# Approximate values from a learned model for known or invented materials (not calculations)

[ML-r²SCAN+rVV10] amorphous W88Si12 oxynitride with 13% N (remark: a learned potential made the glass): formation energy E_f = -2.2 eV/atom
[ML-r2SCAN meta-GGA] NpNaTe2O8 (space group P-1): formation energy = -1.8 eV/atom
[ML-r2SCAN meta-GGA] ScRu on top of CdS (0001): interface energy per unit area = -1.2 J/m2
[ML-r2SCAN meta-GGA] Al4IrYSi2 (0001) (space group P3): surface energy γ = 1.3 J/m2
[ML-r²SCAN+rVV10] Sn (100) on Hf-terminated HfB2 (0001) (remark: this method failed a lab check): reversible work per unit area to separate the interface into two free surfaces = 3.3 J/m2
[ML-r2SCAN meta-GGA] Mo (space group P63/mmc), dilute Co solute: heat of solution ΔH_sol from the pure element = 0.7 eV
[ML-r²SCAN+rVV10] zinc aluminum selenide (11-1) (space group Pm): VBM depth below vacuum = 6.0 eV
[ML-r²SCAN+rVV10] trigonal GeO2 (01-11)/tetragonal SrS2 (001) junction, coincidence cell 2 (remark: this method failed a lab check): work per unit area to separate the interface into two free surfaces = 1.6 J/m2
[ML-HSE06 + SOC] InGaSb (In fraction 0.1875)/AlAsSb (Sb fraction 0.5625) heterojunction, strained to In0.625Al0.375As (001) (remark: this method failed a lab check): conduction band offset Ec(AlAs0.4375Sb0.5625) − Ec(In0.1875Ga0.8125Sb) = 0.1 eV
[ML-r²SCAN+rVV10 with HSE06 band edges] 1L HfS2 supported on Pt3Sn (111) (remark: this method failed a lab check): n-type Schottky barrier height = 0.4 eV
[ML-r²SCAN on a learned potential's paths] Y6Ge4O17 (space group P2/c), Y migration by the vacancy mechanism, charge: 3, path: the easiest: barrier height for migration = 2.0 eV
[ML-r²SCAN+rVV10] PbO homobilayer (remark: this method failed a lab check): energy per unit area required to separate the layers = 0.35 J/m2